Estimates for ideal, clean interfaces

{"formula": "α-Po(100) on β-Mo₂N(001)", "xc": "ML-predicted r2SCAN+rVV10", "work of separation [J/m²]": 1.68}
{"formula": "rhombohedral CaPtF₆(011̄2) on orthorhombic Ag₂SeO₄(001)", "xc": "ML-predicted r2SCAN+rVV10", "work of separation [J/m²]": 0.61}
{"formula": "Cu₃Au(111)/NaF(110)", "xc": "ML-predicted r2SCAN+rVV10", "remark": "this method failed a lab check: a work of adhesion's change between two substrates", "work of separation [J/m²]": 0.58}
{"formula": "1T-PtTe₂(0001) on orthorhombic Ta₃N₅(001)", "xc": "ML-predicted r2SCAN+rVV10", "remark": "this method failed a lab check: work of separation", "work of separation [J/m²]": 0.69}
{"formula": "cubic LuPd(110) on cubic TlBr(100)", "xc": "ML-predicted r2SCAN+rVV10", "remark": "this method failed a lab check: work of separation", "work of separation [J/m²]": 0.86}
{"formula": "tetragonal Hf₂Ge(112) on β-Ta₂N(0001)", "xc": "ML-predicted r2SCAN+rVV10", "work of separation [J/m²]": 4.64}
{"formula": "anti-ThCr2Si2-type Gd₂BiO₂(101) on cubic FeRh(110)", "xc": "ML-predicted r2SCAN+rVV10", "work of separation [J/m²]": 2.03}
{"formula": "rhombohedral CuRhO₂(101̄4) on cubic Si(110)", "xc": "ML-predicted r2SCAN+rVV10", "work of separation [J/m²]": 3.34}